Neural-network predictions for possibly hypothetical materials:

Calculations on Li3Ag3MgF8 in R-3m with ML-r2SCAN shifted to the HSE06 gap yield an optical birefringence at 589 nm of 0.0116.

Calculations on hexagonal Ce3MnInS7 in No. 173 with ML-r2SCAN shifted to the HSE06 gap yield an optical birefringence at 589 nm of 0.036.

With ML-r2SCAN shifted to the HSE06 gap, we obtain for triclinic GeRuSbO6 in No. 2 an optical birefringence at 589 nm of 0.34.

Calculations on C30H40Se2 in P-1 with ML-r2SCAN+rVV10 shifted to the HSE06 gap yield an optical birefringence at 589 nm of 0.237.

With ML-r2SCAN shifted to the HSE06 gap, we obtain for tetragonal LaMg2Cd2CuF14 in No. 88 an optical birefringence at 589 nm of 0.036.

With ML-r2SCAN+rVV10 shifted to the HSE06 gap, we obtain for CsAlAs3 in P21/c an optical birefringence at 589 nm of 0.66.

With ML-r2SCAN+rVV10 shifted to the HSE06 gap, we obtain for CaBi4Se7 in Cm an optical birefringence at 589 nm of 0.57.

Calculations on orthorhombic ZnIn2P2Te in No. 44 with ML-r2SCAN+rVV10 shifted to the HSE06 gap yield an optical birefringence at 589 nm of 0.102.

With ML-r2SCAN+rVV10 shifted to the HSE06 gap, we obtain for monoclinic C11H12F2Si4O3 in No. 5 an optical birefringence at 589 nm of 0.165.

Calculations on tetragonal ordered Ba0.5Ca0.5I2 in No. 123 with ML-r2SCAN shifted to the HSE06 gap + SOC yield an optical birefringence at 589 nm of 0.0204.

With ML-r2SCAN+rVV10 shifted to the HSE06 gap, we obtain for orthorhombic CsBr2 in No. 52 an optical birefringence at 589 nm of 1.08.

Calculations on monoclinic ScAs3O9 in No. 9 with ML-r2SCAN shifted to the HSE06 gap yield an optical birefringence at 589 nm of 0.0237.